Estimates from a network trained on simulations for materials that may not exist.

Within ML-r2SCAN, Hg3Ga2S6 in #4 is found to have a high-frequency dielectric constant ε∞ of 6.76.
Within ML-r2SCAN, La3IrGa3 in #12 is found to have a Drude plasma frequency of 2.25 eV.
Within ML-r2SCAN, Lu2WO6 in #111 (remark: without LO-TO splitting) is found to have a top zone-centre optical mode of 886 cm^-1.
Within ML-r2SCAN+D3, amorphous Ge33Sb18S49 (remark: a learned potential made the glass) is found to have an energy of formation (E_form) of -0.15 eV atom⁻¹.